trigonal Sm2O2S(0001)/trigonal BaMg2Sb2(10-11) by ML-r2SCAN+rVV10 (remark: this method failed a lab check) => interface separation energy 0.68 J/m²
MgCaGe [Pnma], Ca vacancy hopping, path: the easiest by ML-r2SCAN on a learned potential's paths => diffusion energy barrier 0.91 eV
Zn5Ru3Ho2(010) [Ibam] by ML-BEEF-vdW, on RPBE's structures => E_ads(H) from BEEF-vdW -0.54 eV
gallium-germanium-silicon-selenium glass (5 at.% Ga, 24 at.% Ge, 6 at.% Si and 65 at.% Se) by ML-r2SCAN+D3 (remark: a learned potential made the glass) => formation energy -0.26 eV per atom
ScCu2Fr2Te4(101) [C2/m] by ML-r2SCAN+rVV10 => surface formation energy 0.36 J/m²
AgB4O6F [C2] by ML-DFT (r2SCAN) => valence-band hole effective mass 14.7 m₀
GaSb/InGaP (In content 62.5%) heterojunction, (001) orientation, at the in-plane lattice constant of GaSb by ML-HSE06 + SOC (remark: this method failed a lab check) => band offset CBM(In0.625Ga0.375P) − CBM(GaSb) -0.45 eV
a-ZrO2 with a Bi3Co metal gate, with 7 O/nm² at the interface by ML-DFT (r2SCAN) (remark: a learned potential made the glass; this method failed a lab check) => WF_eff 4.92 eV
PtAu2(101) [I-42m] by ML-DFT (r2SCAN) => surface formation energy 1.23 J/m²
Mo2SmTlO8 [P4/nnc], carriers: electrons by ML-HSE06 with spin-orbit coupling where it matters, over all directions => CBM effective mass 1.48 m₀
InSb on amorphous HfO2 by ML-DFT (r2SCAN) (remark: a learned potential made the glass) => unrelaxed work of separation 0.78 J/m²
amorphous Ta61Ag26Hf13 oxide by ML-r2SCAN+rVV10 (remark: a learned potential made the glass) => formation energy -2.81 eV per atom
PrInO3 [Pnma] by ML-hybrid DFT (HSE06) => electronic dielectric constant 4.21
amorphous Si50B18Ge17P15 oxide by ML-DFT (r2SCAN) (remark: a learned potential made the glass) => εs 4.25
Nb6AlSn [Pm-3], (312) surface by ML-DFT (r2SCAN) => surface formation energy 2.09 J/m²
Al4MgAs4Se(11-20) [R3m] by ML-RPBE => energy of nitrogen adsorption with the revised Perdew–Burke–Ernzerhof (RPBE) functional 1.01 eV
Ag2MgGeTe4 [I-42m], Ag migration by the interstitial mechanism, charge: 1, path: the easiest by ML-r2SCAN+rVV10 on a learned potential's paths => diffusion energy barrier 0.23 eV
Sc4C3Al [Pm-3m], (100) surface by ML-DFT (r2SCAN) => meta-GGA (r2SCAN) adsorption energy for *N -2.79 eV
Cu2OF3 [Pm] by ML-PBEsol+U => ε(0) 10.2
GaN(000-1) with a Zr3Cu4Si2 overlayer by ML-r2SCAN with HSE06 band edges (remark: this method failed a lab check) => electron injection barrier 0.84 eV
Eu2Mn8Fe3Co3O24 [Im-3] by ML-r2SCAN+U => plasma frequency 1.23 eV
cubic TiW(100) [bcc (100)]/orthorhombic HfSi2(010) by ML-r2SCAN+rVV10 (remark: this method failed a lab check) => interface separation energy 4.78 J/m²
magnesium metavanadate [Pbcn], Sc substitutional on Mg (Sc_Mg) by ML-r2SCAN with HSE06 band edges (remark: further charges may be stable) => donor level (+1/0) above Ev 2.74 eV
(Zr0.55Te0.45)O2 glass by ML-DFT (r2SCAN) (remark: a learned potential made the glass) => εs 19.0